A machine-learned model estimated all of the following values to approximate the stated functional; they are not calculations or measurements. Some random noise has been added.

The estimated r²SCAN+rVV10 functional places the relaxed work of separation (impurity left on the energetically preferred surface) for the Pt(111)/rutile-structured GeO2(101) boundary decorated with 5.4 atoms of silicon per square nanometre (remark: this method failed a lab check: a work of adhesion's change between two substrates) at 2.03 J m-2.
With estimated DFT-HSE06, the association energy (energy released on pairing) for neutral defects for a complex of a vacancy on the Ga sublattice and Ag incorporated on the In sublattice in IGZO (No. 10, ordered alloy phase) is 0.76 eV.
For the nitrogen-on-Ge substitution in the interfacial region of VSn2/Ge(111) (remark: an idealized interface), we find the estimated DFT-r2SCAN dopant segregation energy (best interface site relative to the semiconductor interior, negative if the interface is preferred) to be about -3.0 eV.
Within estimated DFT-HSE06, the pair binding energy for neutral defects (energy released on pairing) for interstitial Pt next to interstitial Ta in zinc-blende ZnSe (F-43m) comes to about 1.7 eV.
As for Ta2C(01-12) covered first with 13.3 fluorine atoms per square nanometre and then with Cr(110) (remark: not checked against measurements), the relaxed separation work (lower of the values for leaving the impurity on the film or on the substrate) with estimated DFT-r2SCAN comes out at 0.8 J m-2.
The estimated DFT-r2SCAN value of the best-site segregation energy for an interface between MoIr3 and SiGe(100) containing an extra scandium atom between lattice sites (remark: an idealized interface) is -3.4 eV.
For the first-neighbour pair formed by an extra palladium atom on the monolayer and an adsorbed palladium atom in 1L-MoTe2, the pair stabilization energy (energy saved by combining two neutral defects into a neutral complex) expected from estimated DFT-HSE06 is 2.49 eV.
For the Br–N complex (Br_Si–Nᵢ) in zinc-blende Si₀.₅Ge₀.₅ (No. 216, modeled as an ordered alloy), the binding energy Eb (positive if bound) for neutral defects expected from estimated DFT-HSE06 is 1.3 eV.
What does estimated DFT-r2SCAN give for the best-site segregation energy (interface minus semiconductor interior) of one aluminum atom in place of a host Si atom at the interface of Sc on SiGe(100) (remark: an idealized interface)? -1.4 eV.
The short answer is that the estimated DFT-r2SCAN segregation energy per atom (most stable interface position minus a position inside the semiconductor) for a single palladium interstitial where Mo3Si meets Ge(111) (remark: an idealized interface) is about -2.21 eV.
The segregation energy obtained with estimated DFT-r2SCAN for a substitutional arsenic atom sitting between the a-ScTaO4 film and the Si(100) surface (remark: an idealized interface; a learned potential made the glass) is -0.8 eV.
Estimated DFT-HSE06 pair binding energy (neutral defects, energy released on pairing) for hydrogen in an interstitial position paired with molybdenum in an interstitial position in Si: 1.41 eV.
Turning to a Li substitutional adjacent to interstitial C in silicon, the estimated DFT-HSE06 binding energy of the complex (neutral pair from neutral constituents, positive = bound) amounts to about 3.6 eV.
